Estimates, from a fitted model

Columns: ML-estimated θ_D [kelvin]; ML-estimated thermal conductivity λ [W/m·K]
Nb2Ti2C3: 627 31
RuLu3O7: 400 2.1
CaEuSi4: 358 7.9
CdP: 257 2.3
Mn2Ti2Pb2OF2: 240 1.8
Mn2GeN: 426 11
Co2NaSb2: 223 13
Ag4Li5: 226 80
PbPt3La6C4: 226 1.9
Ag3F14: 202 2.1
Al0.2Zr0.8Ru: 388 41
Ca0.06Sr0.94Pd3P: 221 16
Sn3GdGe22: 293 2.7
Ca3Ge0.36B5.64Rh8: 462 30
Li4Fe2P3O2.4Se9.6: 214 1.4
HfGeNi2: 297 9